Properties predicted by machine learning for real and hypothetical materials.

[ML-r2SCAN] Ta-doped Al at 700 K: free energy of segregation to grain boundaries = -0.31 eV
[ML-r2SCAN] TiCrAs [P-62m], (21-30) surface: surface energy = 1.62 J/m2
[ML-HSE06] Ge7Si25 [P1], antimony at the germanium position (remark: further charges may be stable): transition level above valence band (0/-1) = 1.38 eV
[ML-r²SCAN+rVV10] C24H38Si2 [P-1]: hole mass = 6.0 m_e